ML estimates for known or invented materials

Within an ML model of a dielectric-dependent hybrid + spin-orbit coupling, the KNbO₃–BiLuO₃ heterointerface, (001) orientation, at the in-plane lattice constant of SrGeO₃ (remark: this method failed a lab check) is found to have an Ec(second layer) - Ec(first layer) of 1.79 eV.